Estimates for ideal, clean interfaces

According to ML-predicted r2SCAN+rVV10, a rhombohedral LiNbO₃(11-20)/cubic ZnS(110) junction has a work of separation of 0.8 J/m².

According to ML-predicted r2SCAN+rVV10, P63/mmc Co(10-10) on F-43m AlP(110) (remark: this method failed a lab check: work of separation) has a work of separation of 2.3 J/m².

At the ML-predicted r2SCAN+rVV10 level, R-3m HgIn(10-14) on P63/mmc NiAs(10-10) shows a work of separation of 1.5 J/m².

According to ML-predicted r2SCAN+rVV10, a rutile IrO₂(100)/cubic CaO(100) junction (remark: this method failed a lab check: work of separation) has a work of separation of 1 J/m².

At the ML-predicted r2SCAN+rVV10 level, an orthorhombic SrGa₂Te₄(010)/rhombohedral InF₃(10-11) junction shows a work of separation of 0.8 J/m².

At the ML-predicted r2SCAN+rVV10 level, a monoclinic Li₃TaO₄(001)/tetragonal KN₃(001) junction shows a work of separation of 0.5 J/m².

According to ML-predicted r2SCAN+rVV10, Cmc21 MoP2(021) on P-421m BaTe3(100) (remark: this method failed a lab check: work of separation) has a work of separation of 1.2 J/m².

According to ML-predicted r2SCAN+rVV10, a TaN(10-10) (P-6m2)/tetragonal CuAl₂(101) junction has a work of separation of 2.2 J/m².

At the ML-predicted r2SCAN+rVV10 level, an orthorhombic Zr₂Se(100)/rhombohedral InSe(0001) junction (remark: this method failed a lab check: work of separation) shows a work of separation of 0.8 J/m².

At the ML-predicted r2SCAN+rVV10 level, a bcc Ta(100)/orthorhombic RuB₂(001) junction shows a work of separation of 4.4 J/m².

According to ML-predicted r2SCAN+rVV10, Cmcm ScGe2(010) on Ibam Na3AgO2(001) (remark: this method failed a lab check: work of separation) has a work of separation of 1.6 J/m².

According to ML-predicted r2SCAN+rVV10, I4/mcm Ta5Si3(211) on Im-3m Na(110) has a work of separation of 1.3 J/m².

According to ML-predicted r2SCAN+rVV10, a hexagonal NbSe₂(0001)/hexagonal CuS(0001) junction has a work of separation of 0.9 J/m².

According to ML-predicted r2SCAN+rVV10, a trigonal ZrTe₂(0001)/TiO₂(110) (P4₂/mnm) junction (remark: this method failed a lab check: work of separation) has a work of separation of 0.2 J/m².

At the ML-predicted r2SCAN+rVV10 level, a cubic ThN(100)/γ-Li₃PO₄(100) junction (remark: this method failed a lab check: work of separation) shows a work of separation of 0.8 J/m².

At the ML-predicted r2SCAN+rVV10 level, a CsCl-type HoHg(110)/cubic VN(100) junction shows a work of separation of 2.2 J/m².